| Compound | Symmetry | Method | D_calc [g/cm³] |
|---|---|---|---|
| Bi7CdSn8Te16 | Cm, No. 8 | ML-HSEsol | 7.51 |